Surrogate-model predictions

{"compound": "alpha-Al2O3", "space_group": "R-3c", "system": "Ca on Al's site next to interstitial Ni", "method": "estimated hybrid DFT (HSE06)", "binding energy (positive if they attract) (Ca_Al(0) + Ni_i(+2) → Ca_Al–Ni_i(+2)) [eV]": 1.48}
{"compound": "GaAs", "space_group": "F-43m", "system": "O migration by the interstitial mechanism, zinc-blende, charge -2", "method": "surrogate hybrid DFT (HSE06)", "migration barrier [eV]": 1.78}
{"compound": "4H-carborundum", "space_group": "P6₃mc, hexagonal", "system": "Cl-Ag pair (Cl_C–Ag_C)", "method": "ML-predicted hybrid DFT (HSE06)", "remark": "shallow levels aren't counted", "transition level above valence band (+3/+2) [eV]": 0.3}
{"compound": "monoclinic zirconium(IV) oxide", "space_group": "P2₁/c, monoclinic", "system": "Ta-Ag pair (Ta_Zr–Ag_Zr)", "method": "ML-predicted hybrid DFT (HSE06)", "remark": "shallow levels aren't counted", "transition level above valence band (+1/0) [eV]": 0.75}
{"compound": "low quartz (silicon(IV) oxide)", "system": "vacancy-Lu pair (V_O–Lu_Si)", "method": "estimated hybrid DFT (HSE06)", "binding energy (positive if they attract) (between neutral defects) [eV]": 2.98}
{"compound": "m-hafnium(IV) oxide", "system": "Sn-N pair (Sn_Hf–N_O)", "method": "surrogate hybrid DFT (HSE06)", "binding energy (positive if they attract) (N_O(-1) + Sn_Hf(-2) → N_O–Sn_Hf(-3)) [eV]": -0.6}
{"compound": "elemental silicon", "system": "Pd-Ge pair (Pd_Si–Ge_Si)", "method": "ML-predicted hybrid DFT (HSE06)", "binding energy (positive if they attract) (between neutral defects) [eV]": 0.1}
{"compound": "hafnium zirconate", "space_group": "Pc, monoclinic", "system": "La-Fe pair (La_Hf–Fe_Zr), modeled as an ordered alloy", "method": "ML-estimated hybrid DFT (HSE06)", "remark": "shallow levels aren't counted", "transition level above valence band (-2/-3) [eV]": 3.41}
{"compound": "monoclinic gallium sesquioxide", "system": "Lu-Li pair (Lu_Ga–Li_Ga)", "method": "ML-estimated hybrid DFT (HSE06)", "binding energy (positive if they attract) (between neutral defects) [eV]": 0.49}
{"compound": "wurtzite GaN", "space_group": "P63mc", "system": "Sn on Ga's site next to interstitial F", "method": "ML-estimated hybrid DFT (HSE06)", "binding energy (positive if they attract) (Sn_Ga(+1) + F_i(+1) → Sn_Ga–F_i(+2)) [eV]": -0.59}
{"compound": "SiGe", "space_group": "F4̄3m, cubic", "system": "Crᵢ diffusion, ordered zinc-blende, q=0", "method": "ML-predicted DFT (r2SCAN)", "migration barrier [eV]": 1.03}
{"compound": "wurtzite AlN", "space_group": "P63mc", "system": "Sc on Al's site next to Se on N's site", "method": "surrogate hybrid DFT (HSE06)", "remark": "shallow levels aren't counted", "transition level above valence band (+1/0) [eV]": 4.93}
{"compound": "carbon", "space_group": "Fd3̄m, cubic", "system": "pair made of a substitutional vanadium atom and a substitutional Si atom", "method": "ML-estimated hybrid DFT (HSE06)", "binding energy (positive if they attract) (Fermi level at the conduction band's bottom) [eV]": -1.26}
{"compound": "α-quartz germanium(IV) oxide", "space_group": "P3₁21, trigonal", "system": "Si-Al pair (Si_Ge–Al_Ge)", "method": "ML-estimated hybrid DFT (HSE06)", "remark": "shallow levels aren't counted", "transition level above valence band (+1/0) [eV]": 0.58}